Output of a DFT surrogate (not first-principles results).

[ML-r2SCAN+rVV10 shifted to the HSE06 gap] Sr2CaCl6 [P2_1/c, no. 14]: theoretical maximum power conversion efficiency of a 0.5 μm thick solar cell from direct absorption = 0.0 %
[ML-r2SCAN shifted to the HSE06 gap] K9Na3NbSb3S12O4 [Pnma, no. 62]: theoretical maximum power conversion efficiency of a 0.5 μm thick solar cell from direct absorption = 1.5 %
[ML-r2SCAN+rVV10 shifted to the HSE06 gap] zinc hexafluoroantimonate [C2, no. 5]: theoretical maximum power conversion efficiency of a 0.5 μm thick solar cell from direct absorption = 0.0 %
[ML-r2SCAN+U shifted to the HSE06 gap] NiCo2F6 [R3, no. 146]: theoretical maximum power conversion efficiency of a 0.5 μm thick solar cell from direct absorption = 0.0 %